Estimated by a model fitted to DFT

1. scandium monogermanide (010)/strontium metatantalate (001) stack: estimated r²SCAN+rVV10 (remark: this method failed a lab check: work of separation) work per unit area to separate the interface into two free surfaces 1.3 J/m^2
2. TbMg (100)/potassium magnesium fluoride (110) stack: estimated r²SCAN+rVV10 (remark: this method failed a lab check: work of separation) work per unit area to separate the interface into two free surfaces 1.1 J/m^2
3. lanthanum nitride (100)/rubidium manganese fluoride (100) stack: estimated r²SCAN+rVV10 work per unit area to separate the interface into two free surfaces 1.5 J/m^2
4. P63/mmc Nb2AlC(0001) on Fm-3m PbTe(100): estimated r²SCAN+rVV10 (remark: this method failed a lab check: work of separation) work per unit area to separate the interface into two free surfaces 2.5 J/m^2
5. nickel (100)/AuZn (111) stack: estimated r²SCAN+rVV10 work per unit area to separate the interface into two free surfaces 3.2 J/m^2
6. Fm-3m Rh(100) on Cmce Ga(100): estimated r²SCAN+rVV10 work per unit area to separate the interface into two free surfaces 4.4 J/m^2
7. P-31m CdAs2O6(10-10) on Fm-3m LuN(100): estimated r²SCAN+rVV10 work per unit area to separate the interface into two free surfaces 2.1 J/m^2
8. copper dialuminide (101)/hafnium digermanide (010) stack: estimated r²SCAN+rVV10 work per unit area to separate the interface into two free surfaces 2.3 J/m^2
9. titanium nitride (100)/NbPd₃ (112) stack: estimated r²SCAN+rVV10 work per unit area to separate the interface into two free surfaces 2.2 J/m^2
10. PmPo (100)/iron platinum (100) stack: estimated r²SCAN+rVV10 work per unit area to separate the interface into two free surfaces 2.7 J/m^2
11. TiRu (110)/barium stannate (110) stack: estimated r²SCAN+rVV10 (remark: this method failed a lab check: work of separation) work per unit area to separate the interface into two free surfaces 3.2 J/m^2
12. Ta₂Ni (211)/hexagonal lanthanum (0001) stack: estimated r²SCAN+rVV10 work per unit area to separate the interface into two free surfaces 3.1 J/m^2